# Values estimated by a neural network for materials that may not exist (not first-principles results)

ML-r2SCAN+U predicts that CaNi(CO3)2 (space group Pna21) has a shear modulus of 41.2 GPa.